Estimated by a model fitted to DFT

monoclinic HfO2 (space group P21/c), Al on Hf's site next to interstitial Hf | ML-predicted HSE06 (remark: shallow levels aren't counted) | transition level above valence band (0/-1): 5.04 eV